formula & space group & system & functional & remark & result \\
\hline
interface of BaxSr1−xHfO3 (x = 0.5) with SrxPb1−xZrO3 (x = 0.5), strained to PbSnO3 (001) & - & - & an ML model of a dielectric-dependent hybrid+SOC & this method failed a lab check & electron barrier from Ba0.5Sr0.5HfO3 into Sr0.5Pb0.5ZrO3 -0.50 eV \\
TlBiS2 & R-3 & - & ML-DFT-HSE06 & - & predicted bandgap 1.16 eV \\
orthorhombic Rb2ZnCl4 (001) deposited on HfO2 (100) [Pca2_1] & - & - & ML-r²SCAN+rVV10 & this method failed a lab check & interfacial work of separation 0.48 J/m² \\
amorphous Se91Y9 oxynitride with 36% N & - & - & ML-DFT-r2SCAN & a learned potential made the glass & static relative permittivity ε_r 10.2 \\
CsSrP & P4/nmm & - & ML-r²SCAN+rVV10 & - & average electron effective mass 0.34 m0 \\
amorphous Y0.79Ti0.21Ox & - & - & ML-r²SCAN with HSE06's shift & a learned potential made the glass; this method failed a lab check & predicted Tauc optical gap 4.59 eV \\
Mg8Ni & I4/mmm & - & ML-DFT-r2SCAN & - & bulk modulus B 44.2 GPa \\
interface between a-Ta0.9Sr0.1O2.35 and 4H-SiC & - & - & ML-r²SCAN with hybrid band edges & a learned potential made the glass; this method failed a lab check & conduction band offset (barrier for electrons) 0.34 eV \\
amorphous Ge72Zr24Al4 oxide & - & - & ML-r²SCAN+rVV10 & a learned potential made the glass & formation energy per atom -2.21 eV atom⁻¹ \\
Pna21 ZnSiN2(100) on I4/mmm Gd2BiO2(103) & - & - & ML-r²SCAN+rVV10 & this method failed a lab check & interfacial work of separation 1.72 J/m² \\
Y4Tl5Ag12 & Cm & (001) surface & an ML model of the study of adsorption in HSE06+D4 (starting from r²SCAN's structures) & - & H adsorption energy (HSE06+D4) -0.27 eV \\
Ca5As3F & I4/mcm & - & ML-r²SCAN+rVV10 & - & average electron effective mass 0.64 m0 \\
Y2V2Ge2C & I4/mmm & (112) surface & ML-DFT-r2SCAN & - & energy of adsorption of OH (r²SCAN meta-GGA) -2.45 eV \\
amorphous Si74Zr26 oxynitride with 52% N & - & - & ML-r²SCAN+rVV10 & a learned potential made the glass & E-modulus 148 GPa \\
TlGdO2 & R-3m & (10-14)-oriented surface & ML-DFT-r2SCAN & - & surface energy σ 0.45 J/m² \\
LiBi3S5 & P-1 & - & ML-r²SCAN+rVV10 & - & bulk modulus B 39.9 GPa \\
CaGe2P2 & P4_2mc & phosphorus monovacancy & ML-DD-RSH-CAM & further charges may be stable & (0/-1) charge transition level above the VBM 0.52 eV \\
Ga3AlO6 & P2_1/m & (001)-oriented surface, from the bulk band edges & ML-DFT-HSE06 & - & E_vac − E_VBM 9.05 eV \\
Ru7SiO16 & Immm & neutral Ru vacancy, Ru-rich & ML-DFT-r2SCAN & - & energy of formation 3.36 eV \\
amorphous Si0.57Ge0.34Li0.09Ox & - & - & ML-DFT-r2SCAN & a learned potential made the glass & static relative permittivity ε_r 4.92 \\
AgIn5Se8 & C2 & - & ML-r²SCAN+rVV10 & - & average electron effective mass 0.131 m0 \\
MnAuMg & P-62m & - & ML-DFT-r2SCAN & - & Drude plasma energy ħΩ_p 4.55 eV \\
cubic KZnF3 (100) deposited on trigonal Te (10-10) & - & - & ML-r²SCAN+rVV10 & this method failed a lab check & interfacial work of separation 0.40 J/m² \\
Ge5As2Se8 & Cmcm & vacancy-mediated selenium self-diffusion, path: the easiest & ML-r²SCAN+rVV10 on a learned potential's paths & - & migration energy ΔE_m 0.89 eV \\